Estimated by a model fitted to DFT

At the ML-HSE06 level, Al on Hf's site next to Ge on Hf's site in HfZrO4 [Pc] (an ordered alloy) (remark: shallow levels aren't counted) shows a transition level above valence band (0/-1) of 1.08 eV.
According to ML-predicted HSE06, carbon in place of one nitrogen atom paired with a lithium atom occupying a silicon site in beta-Si3N4 (remark: shallow levels aren't counted) has a transition level above valence band (0/-1) of 2.08 eV.
At the ML-predicted HSE06 level, one F atom in place of a host O atom and Se on the O sublattice side by side in fluorite CeO2 (remark: shallow levels aren't counted) shows a +5/+3 ionization level above the VBM of 0.8 eV.
At the ML-estimated HSE06 level, a single B atom replacing Al as a nearest neighbour of a single La vacancy in rhombohedral LaAlO3 (remark: shallow levels aren't counted) shows a ε(-1/-2) above the valence band maximum of 1 eV.